At the ML-r²SCAN+rVV10 with HSE06 band edges level, Ta(110) on HfSiO4(100) (zircon structure) shows an n-type Schottky barrier of 2.4 eV.

According to ML-r²SCAN+rVV10 with HSE06 band edges, CoAl (110) on a Si3N4 (0001) (β-silicon nitride type) substrate has an n-type Schottky barrier of 3.8 eV.

At the ML-r²SCAN+rVV10 with HSE06 band edges level, Sn (100) on an orthorhombic perovskite-structured LaInO3 (100) substrate shows an n-type Schottky barrier of 1.2 eV.

According to ML-r²SCAN+rVV10 with HSE06 band edges, Bi (0001) on an orthorhombic perovskite-structured SrHfO3 (001) substrate has an n-type Schottky barrier of 2.5 eV.

At the ML-r²SCAN+rVV10 with HSE06 band edges level, CuAu(101) on WO3(010) (monoclinic tungsten trioxide structure) shows an n-type Schottky barrier of 0.1 eV.

According to ML-r²SCAN+rVV10 with HSE06 band edges, TiN (001) on a HfO2 (001) (baddeleyite type) substrate has an n-type Schottky barrier of 1.2 eV.

According to ML-r²SCAN+rVV10 with HSE06 band edges, Pt (001) on a Mg-terminated cubic perovskite-structured KMgF3 (001) substrate has an n-type Schottky barrier of 5.6 eV.

At the ML-r²SCAN+rVV10 with HSE06 band edges level, Au(001) on GaN(11−20) (wurtzite structure) shows an n-type Schottky barrier of 1.5 eV.

At the ML-r²SCAN+rVV10 with HSE06 band edges level, Zn(0001) on Ti-ended PbTiO3(100) (tetragonal perovskite structure) shows an n-type Schottky barrier of 0.8 eV.

At the ML-r²SCAN+rVV10 with HSE06 band edges level, CoAl (110) on a B-type pentoxide-structured Nb2O5 (100) substrate shows an n-type Schottky barrier of 0.5 eV.

According to ML-r²SCAN+rVV10 with HSE06 band edges, Ta(110) on Mg2SiO4(100) (olivine structure) has an n-type Schottky barrier of 2.5 eV.

At the ML-r²SCAN+rVV10 with HSE06 band edges level, RuAl (110) on a GeO2 (0001) (quartz type) substrate shows an n-type Schottky barrier of 0.5 eV.

At the ML-r²SCAN+rVV10 with HSE06 band edges level, Bi (0001) on a thortveitite-structured Y2Si2O7 (111) substrate shows an n-type Schottky barrier of 3.0 eV.

According to ML-r²SCAN+rVV10 with HSE06 band edges, Ni (111) on a scheelite-structured PbWO4 (101) substrate has an n-type Schottky barrier of 2.0 eV.

At the ML-r²SCAN+rVV10 with HSE06 band edges level, Ir (111) on an ilmenite-structured MgTiO3 (10−14) substrate shows an n-type Schottky barrier of 1.6 eV.

At the ML-r²SCAN+rVV10 with HSE06 band edges level, Ti(0001) on CaSnO3(001) (orthorhombic perovskite structure) shows an n-type Schottky barrier of 0.1 eV.